# ML estimates for materials that may not exist

ML-r2SCAN+rVV10 gives cubic MgAl2O4 (110) deposited on cubic AlAs (100) (remark: this method failed a lab check) an interface separation energy of 1.65 J/m². ML-r2SCAN+rVV10 predicts that ζ-Fe2N-type W2C (010) deposited on cubic Cs2SnCl6 (110) (remark: this method failed a lab check) has an interface separation energy of 1.26 J/m². ML-r2SCAN+rVV10 gives Mn5Si3-type Ti5Si3 (0001) deposited on trigonal SrMg2As2 (0001) (remark: this method failed a lab check) an interface separation energy of 1.86 J/m². ML-r2SCAN+rVV10 gives tetragonal CuGaSe2 (110) deposited on trigonal CaMg2As2 (0001) (remark: this method failed a lab check) an interface separation energy of 0.77 J/m². ML-r2SCAN+rVV10 gives tetragonal CuInS2 (110) deposited on tetragonal TlSe (110) (remark: this method failed a lab check) an interface separation energy of 0.48 J/m². ML-r2SCAN+rVV10 predicts that sulvanite-type Cu3VSe4 (110) deposited on orthorhombic CuTe (001) (remark: this method failed a lab check) has an interface separation energy of 0.46 J/m². ML-r2SCAN+rVV10 gives cubic PbF2 (110) deposited on rhombohedral Sb (0001) (remark: this method failed a lab check) an interface separation energy of 0.34 J/m². ML-r2SCAN+rVV10 gives face-centered cubic Al (100) deposited on orthorhombic GeS (100) (remark: this method failed a lab check) an interface separation energy of 0.58 J/m². ML-r2SCAN+rVV10 predicts that cubic Si (100) deposited on orthorhombic HfTe5 (010) (remark: this method failed a lab check) has an interface separation energy of 0.73 J/m². ML-r2SCAN+rVV10 gives hexagonal InN (10-10) deposited on cubic CdTe (111)B (remark: this method failed a lab check) an interface separation energy of 1.20 J/m². ML-r2SCAN+rVV10 gives P-31c Ti3O(0001) on P-3m1 Ta2C(0001) (remark: this method failed a lab check) an interface separation energy of 5.37 J/m². ML-r2SCAN+rVV10 predicts that tetragonal LaOF (100) deposited on tetragonal CaO2 (001), fit 2 (remark: this method failed a lab check) has an interface separation energy of 0.65 J/m².